Pd2As on O-terminated diamond(111) was studied in ML-r2SCAN with HSE06 band edges (remark: this method failed a lab check), where its electron barrier equals 3.95 eV.